Estimates, from a fitted model

# ML-estimated band gap [eV]; ML-estimated thermal conductivity [W/(m K)]
Cr0.97Nb0.03FeBi2O6, 2.07 2.18
orthorhombic AgAl0.3Ga0.7O2 (Pna21), 2.32 1.40
SrFe2Se4, 0.52 2.06
Ca2CdTe0.5Ge0.5O6, 3.88 1.99
Cu2GeTe2.54O0.46, 0.39 1.26
BaZnSeO, 3.33 2.01
Tm(GaS2)3, 2.85 1.37
CuBiSeF2, 1.41 0.78
CaMg2P2, 2.15 6.7
Li2SnGe2PbS7, 2.12 0.81
CeCu2N2, 1.23 5.1
TlCd3PS6, 2.66 0.72
tetragonal Rb2.97K0.03SbS4 (P-421c), 2.87 0.78
Co0.8Mg0.2H2O2, 3.28 3.05
Eu2ZnN2, 1.01 3.05
Hg0.7Be0.3Te, 0.77 0.87
InP0.89Sb0.11, 1.09 13.0
tetragonal ZnGd2O4 (I4/mmm), 4.49 3.24
Tb0.04Er0.96AgO2, 3.58 3.98
Ca4Sb3S8Cl, 1.96 0.93
Zn2Fe4SiO10, 2.21 4.75
Mg0.64Sn0.36Se, 1.69 1.09
WSe1.21O0.79, 1.41 16.9
LiNbSe2O7, 3.80 1.68